Estimates, from a fitted model

ML-estimated band gap [eV]
NaTlSe<sub>2</sub> is 1.52
Ca<sub>3</sub>FeS<sub>4</sub>Cl is 1.58
Sb2TlHg3F3 is 1.28
Ho0.67La1.33Se3 (Cmcm) is 1.51
Sr<sub>4</sub>BiInO<sub>8</sub> is 2.54
In8Se3.1Te11.9 (C2/c) is 1.03
Na<sub>2</sub>Se<sub>6</sub>MnSn<sub>2</sub> is 1.65
Lu<sub>0.4</sub>Dy<sub>0.6</sub>H<sub>3</sub> is 2.33
Ba<sub>3</sub>Sr<sub>2</sub>Ce<sub>6</sub>Se<sub>14</sub> is 2.01
MgHgS2 (Pmc21) is 2.43
Ba<sub>0.87</sub>Eu<sub>0.001</sub>Cl<sub>1.129</sub>I (No. 62) is 5.13
Y<sub>1.5</sub>Sb<sub>0.5</sub>S<sub>3</sub> is 1.89
FeBr<sub>0.2</sub>Cl<sub>1.8</sub> is 3.69
PdBr is 1.26
V3Bi(CaO4)3 is 2.65
Na<sub>2</sub>SrSnS<sub>3.75</sub>O<sub>0.25</sub> is 3.04
Mg<sub>2</sub>LiInSe<sub>4</sub> is 3.11
ZnNb2MoO7 is 1.45
SmTlAs<sub>0.05</sub>S<sub>1.95</sub> is 1.89
NiSnN<sub>2</sub> is 1.10
SnS<sub>1.96</sub>Se<sub>0.04</sub> is 2.16
LiNdGa<sub>4</sub>Se<sub>8</sub> is 2.42
Cs3MoO4F is 4.45
Sb<sub>1.84</sub>As<sub>0.16</sub>Te<sub>3</sub> is 0.32